Surrogate-model predictions

Crystal	Symmetry	Case	Method	Remark	Result
WSe2	P63/mmc	+1 state of interstitially diffusing Sb, bulk 2H	ML-estimated r2SCAN	-	migration barrier 1.11 eV
cubic BN	-	N on B's site next to Si on B's site	ML-estimated HSE06	-	binding energy associated with N_B(0) + Si_B(+1) → N_B–Si_B(+1) 0.48 eV
α-SnO	P4/nmm	missing Sn atom beside Be in place of one Sn atom	estimated HSE06	-	neutral binding energy 0.46 eV
SiC	P63mc	Fe(C) diffusing via V(C) in charge state +1, 4H	surrogate r2SCAN	-	rate-limiting migration barrier 4.73 eV
monoclinic ZrO2	P21/c	interstitial Cl beside Sr on the Zr site	ML-estimated HSE06	shallow levels aren't counted	-2/-3 ionization level above the VBM 3.95 eV
zinc-blende GaAs	-	interstitial W atom in the 0 charge state	estimated r2SCAN	-	rate-limiting migration barrier 1.19 eV
monoclinic HfO2	P21/c	Lu at a Hf site next to N substituting for O	ML-HSE06	shallow levels aren't counted	ε(+1/-2) referenced to the valence band edge 2.08 eV
ZrSiO4	I41/amd	extra Mn atom between lattice sites paired with interstitial N at nearest-neighbour distance	ML-estimated HSE06	shallow levels aren't counted	transition level for +4/+3 relative to the VBM 0.76 eV
wurtzite GaN	-	In replacing a Ga atom paired with a vacancy on the Ga site	ML-estimated HSE06	-	binding energy (attraction positive) for In_Ga(0) + v_Ga(+1) → In_Ga–v_Ga(+1) 0.08 eV
bixbyite Y2O3	-	substitutional hafnium on the yttrium sublattice paired with tungsten at an yttrium site	surrogate HSE06	-	pair binding energy (Hf_Y(0) + W_Y(-2) → Hf_Y–W_Y(-2)) 0.72 eV
ceria (CeO2)	Fm-3m	complex of substitutional Mo on the Ce sublattice and a N_i interstitial	surrogate HSE06	-	binding energy (positive if they attract) (Mo_Ce(+2) + N_i(+1) → Mo_Ce–N_i(+3)) 0.58 eV
θ-Al2O3	C2/m	S at a site normally held by O and a single Si atom replacing Al on neighbouring sites	ML-predicted HSE06	-	complex binding energy with E_F at the valence band's top -1.4 eV
β-Ga2O3	-	Ni on the Ga site beside C on the O site	estimated HSE06	shallow levels aren't counted	energy of the +5/+3 transition above the valence band top 1.07 eV
hafnon, HfSiO4	-	Sb on the Si sublattice and an empty O lattice site on neighbouring sites	ML-estimated HSE06	-	equilibrium binding energy at the conduction band's bottom 1.05 eV
diamond-cubic germanium	No. 227	pair made of B at a substitutional site and the vanadium interstitial	ML-HSE06 hybrid DFT	shallow levels aren't counted	transition level above valence band (+1/0) 0.5 eV
bulk 2H-MoS2	-	single Te atom replacing S directly beside N occupying one S site	ML-estimated HSE06	-	neutral complex dissociation energy 0.2 eV
rock-salt MgO	-	Al occupying one Mg site with one Zr atom in place of a host Mg atom as its nearest neighbour	estimated HSE06	-	binding energy at E_F = the conduction band's bottom 0.38 eV
wurtzite AlN	-	first-neighbour pair formed by the Se_N substitutional defect and one Fe atom in an interstitial position	surrogate HSE06	-	binding energy (attraction positive) for Se_N(+1) + Fe_i(0) → Se_N–Fe_i(+1) 0.23 eV
diamond cubic Si	Fd-3m	Ag on Si's site next to interstitial vanadium (V, which isn't a vacancy)	ML-predicted DFT-HSE06	-	binding energy of the complex for EF at the CBM (> 0 is attractive) 1.89 eV
rock-salt ZrN	-	Mg_N–V_N complex	ML-r2SCAN	-	migration enthalpy 3.73 eV
garnet Y3Al5O12	-	C_i(+4)	ML-predicted HSE06	-	diffusion barrier 1.45 eV
zinc-blende GaP	-	single I atom replacing P immediately neighbouring La substituting for Ga	estimated HSE06	shallow levels aren't counted	energy of the +2/0 transition above the valence band top 1.9 eV
In0.5Ga0.5As, with In and Ga in alternate (001) planes (the real alloy is mostly random)	-	Mg_Ga-F_i complex	surrogate HSE06	-	fixed-charge binding energy for Mg_Ga(-1) + F_i(-1) → Mg_Ga–F_i(-2) 0.01 eV
YOF	R-3m	vacancy-assisted Fe on Y sites (with V_Y) carrying total charge -2, rhombohedral	ML-estimated r2SCAN	-	energy barrier for diffusion (excluding formation) 3.02 eV